# Machine-learning estimates for real and hypothetical materials

ML-r2SCAN with HSE06 band edges gives a V_Si center in orthorhombic MgSr4Si2N6 (space group Fddd) (remark: further charges may be stable) an acceptor level (0/-) above Ev of 2.09 eV.
ML-r2SCAN with HSE06 band edges predicts that a Li_Mg center in monoclinic Au2MgF8 (space group P2_1/c) (remark: further charges may be stable) has an acceptor level (0/-) above Ev of 1.54 eV.
ML-r2SCAN+rVV10 with HSE06 band edges gives a V_Ag center in triclinic SnAg2CaSeS3 (space group P1) (remark: further charges may be stable) an acceptor level (0/-) above Ev of 0.06 eV.
ML-r2SCAN with HSE06 band edges gives interstitial H in TiGeO4 (space group F-43m) (remark: further charges may be stable) an acceptor level (0/-) above Ev of 4.74 eV.
ML-r2SCAN+rVV10 with HSE06 band edges predicts that a Co_Ga center in rhombohedral Ga4HgAs4Se (space group R3m) (remark: further charges may be stable) has an acceptor level (0/-) above Ev of 0.20 eV.
ML-hybrid DFT (HSE06) gives a N_Se center in monoclinic TeSe5 (space group C2) (remark: further charges may be stable) an acceptor level (0/-) above Ev of 0.50 eV.
ML-hybrid DFT (HSE06) gives Ag vacancy in Ag2CdGeTe4 (space group I-42m) (remark: further charges may be stable) an acceptor level (0/-) above Ev of 0.05 eV.
ML-DD-RSH-CAM gives a H_i center in trigonal WSeS (space group P-3m1) (remark: further charges may be stable) an acceptor level (0/-) above Ev of 1.31 eV.
ML-r2SCAN+rVV10 with HSE06 band edges predicts that a N_O center in trigonal NiO2 (space group P-3m1) (remark: further charges may be stable) has an acceptor level (0/-) above Ev of 1.59 eV.
ML-r2SCAN with HSE06 band edges predicts that an O_As center in orthorhombic FeAs4 (space group C222_1) (remark: further charges may be stable) has an acceptor level (0/-) above Ev of 1.01 eV.
ML-hybrid DFT (HSE06) gives a V_Ag center in monoclinic SnCdAg2Se3Te (space group Cm) (remark: further charges may be stable) an acceptor level (0/-) above Ev of 0.05 eV.
ML-hybrid DFT (HSE06) gives a Li_Mg center in monoclinic InMgRbAs2 (space group C2/m) (remark: further charges may be stable) an acceptor level (0/-) above Ev of 0.10 eV.
ML-hybrid DFT (HSE06) predicts that Li on Ca's site in CaGe2O5 (space group P-1) (remark: further charges may be stable) has an acceptor level (0/-) above Ev of 0.96 eV.
ML-hybrid DFT (HSE06) gives a V_Si center in trigonal NbAl3Ca3Si2Se14 (space group P321) (remark: further charges may be stable) an acceptor level (0/-) above Ev of 1.24 eV.
ML-hybrid DFT (HSE06) gives an Al_Si center in monoclinic Zn2Si2SbAs3 (space group C2) (remark: further charges may be stable) an acceptor level (0/-) above Ev of 0.02 eV.
ML-r2SCAN+rVV10 with HSE06 band edges gives K on Ba's site in Ba(OH)I (space group Pnma) (remark: further charges may be stable) an acceptor level (0/-) above Ev of 1.15 eV.
ML-hybrid DFT (HSE06) predicts that Si on V's site in LaV3O9 (space group P21/m) (remark: further charges may be stable) has an acceptor level (0/-) above Ev of 1.40 eV.
ML-r2SCAN with HSE06 band edges gives a Vac_B center in rhombohedral BaVB2O6 (space group R-3) (remark: further charges may be stable) an acceptor level (0/-) above Ev of 1.66 eV.
ML-r2SCAN+rVV10 with HSE06 band edges predicts that a Te_Al center in tetragonal Al2ZnTe4 (space group I-4) (remark: further charges may be stable) has an acceptor level (0/-) above Ev of 1.30 eV.
ML-hybrid DFT (HSE06) gives K on Ni's site in K2Ni2ZrS4 (space group P-1) (remark: further charges may be stable) an acceptor level (0/-) above Ev of 0.61 eV.
ML-r2SCAN+rVV10 with HSE06 band edges gives a V_Sc center in hexagonal In2Tl3Sc6K3S14 (space group P-6m2) (remark: further charges may be stable) an acceptor level (0/-) above Ev of 0.11 eV.
ML-r2SCAN+rVV10 with HSE06 band edges predicts that an Al_Ti center in monoclinic SnTiO3 (space group P2_1/m) (remark: further charges may be stable) has an acceptor level (0/-) above Ev of 0.63 eV.
ML-hybrid DFT (HSE06) gives a V_Ag center in monoclinic In2Ag2Te3S (space group C2) (remark: further charges may be stable) an acceptor level (0/-) above Ev of 0.03 eV.